Estimated by a model fitted to DFT

{"formula": "hexagonal Ta3AlC2(0001) on a tetragonal CuMnAs(001) substrate", "xc": "ML-estimated r2SCAN+rVV10", "work of separation [J m-2]": 4.32}
{"formula": "MAX-phase Ti2AlN(10-10) on a monoclinic Pt6Si5(001) substrate", "xc": "ML-estimated r2SCAN+rVV10", "work of separation [J m-2]": 2.48}
{"formula": "Pm-3m YbIn(110) on Fm-3m Rb2PbCl6(110)", "xc": "ML-estimated r2SCAN+rVV10", "remark": "this method failed a lab check: work of separation", "work of separation [J m-2]": 2.37}
{"formula": "tetragonal CoSn2(100) on a hexagonal TiB2(0001) substrate", "xc": "ML-estimated r2SCAN+rVV10", "work of separation [J m-2]": 3.25}
{"formula": "tetragonal CuGaSe2(101) on a cubic CsAu(110) substrate", "xc": "ML-estimated r2SCAN+rVV10", "work of separation [J m-2]": 0.64}
{"formula": "Fm-3m YB12(100) on P-4m2 Si3Ge(112) [diamond structure (110)]", "xc": "ML-estimated r2SCAN+rVV10", "remark": "this method failed a lab check: work of separation", "work of separation [J m-2]": 2.4}
{"formula": "P6/mmm YSi2(10-10) on R-3m RbLaS2(10-14)", "xc": "ML-estimated r2SCAN+rVV10", "remark": "this method failed a lab check: work of separation", "work of separation [J m-2]": 0.65}
{"formula": "orthorhombic V2MoO8(010) on a cubic AgBr(110) substrate", "xc": "ML-estimated r2SCAN+rVV10", "work of separation [J m-2]": 0.87}
{"formula": "fcc Rh(111) on a cubic HfN(100) substrate", "xc": "ML-estimated r2SCAN+rVV10", "work of separation [J m-2]": 4.02}
{"formula": "tetragonal NbP(001) on an antifluorite Rh2P(100) substrate", "xc": "ML-estimated r2SCAN+rVV10", "work of separation [J m-2]": 4.76}
{"formula": "I4/mcm Mo2B(101) on Ia-3 Y2O3(110)", "xc": "ML-estimated r2SCAN+rVV10", "remark": "this method failed a lab check: work of separation", "work of separation [J m-2]": 2.37}
{"formula": "hexagonal ZrB2(11-20) on a tetragonal Sn(110) substrate", "xc": "ML-estimated r2SCAN+rVV10", "work of separation [J m-2]": 2.28}
{"formula": "fcc Rh(100) on a cubic HfB12(100) substrate", "xc": "ML-estimated r2SCAN+rVV10", "work of separation [J m-2]": 5.82}
{"formula": "rhombohedral Ni3S2(10-11) on a tetragonal Ti4O5(101) substrate", "xc": "ML-estimated r2SCAN+rVV10", "work of separation [J m-2]": 2.98}
{"formula": "Mo2C(101) (ζ-Fe2N structure)–Fe(110) interface", "xc": "ML-estimated r2SCAN+rVV10", "remark": "this method has passed no lab check, and failed one on pairs that react", "work of separation [J m-2]": 4.35}
{"formula": "ScB2(10−11) (aluminium diboride structure)–Pt3Sn(111) interface", "xc": "ML-estimated r2SCAN+rVV10", "remark": "this method has passed no lab check, and failed one on pairs that react", "work of separation [J m-2]": 3.21}